Surrogate-model predictions

hexagonal PtSn(10-10) on top of orthorhombic NiSi(001) by estimated r²SCAN+rVV10 → work of separation (WoS) 2.16 J m-2
P-3m1 NiTe2(0001) on Cmcm YSi(111) by estimated r²SCAN+rVV10 → work of separation (WoS) 1.3 J m-2